Ir(SO4)F [C2/c, No. 15] (evaluated at temperature T = 300 K) was studied in ML-r2SCAN+U, where its median MFP of heat-carrying phonons equals 33 nm. Pt2TeSe6 [C2/m, No. 12] (evaluated at temperature T = 300 K) was studied in ML-r2SCAN+rVV10, where its median MFP of heat-carrying phonons equals 70 nm.